# Neural-network predictions for possibly hypothetical materials

Compound	Theory	Remark	Result
InAlAs (25% In)–AlGaAs (43.75% Al) heterointerface, pseudomorphic on GaAs(001)	ML-HSE06 with spin–orbit coupling	this method failed a lab check	electron barrier from the first layer into the second 0.20 eV
amorphous 67.5ZnO–32.5Bi2O3 (mol%)	ML-r2SCAN+rVV10	a learned potential made the glass	density 7.43 g/cm³